Surrogate-model predictions

We ran surrogate hybrid DFT (HSE06) on Hf on Zn's site next to interstitial vanadium (V, which isn't a vacancy) in wurtzite ZnO (P63mc) and found that its binding energy (positive if they attract) (Hf_Zn(+2) + vanadium_i(+2) → Hf_Zn–vanadium_i(+4)) is -1.64 eV.

When substitutional aluminum on the silicon sublattice next to interstitial nitrogen in 4H-SiC is calculated with ML-estimated HSE06, the binding energy (positive if they attract) (Al_Si(-1) + N_i(-1) → Al_Si–N_i(-2)) is -0.31 eV.

We ran ML-estimated HSE06 on a single Lu atom replacing Si adjacent to the As-on-Si substitution in c-Si and found that its binding energy associated with As_Si(+1) + Lu_Si(-1) → As_Si–Lu_Si(0) is 0.95 eV.

When a complex of a phosphorus atom occupying a hafnium site and strontium on the hafnium site in monoclinic HfO2 (P21/c) is calculated with estimated HSE06, the complex binding energy for total charge -5 is -0.68 eV.

When N on P's site next to Te on P's site in ZB InP is calculated with surrogate HSE06, the binding energy in the neutral charge state is 0.11 eV.

We ran ML-HSE06 on Cu on Al's site next to Ga on Al's site in α-Al2O3 and found that its complex binding energy with E_F at the conduction band's bottom is -1.16 eV.

When P on the N sublattice as a nearest neighbour of interstitial Cl in wurtzite GaN is calculated with ML-predicted HSE06, the binding energy evaluated at the conduction band's bottom is 0.21 eV.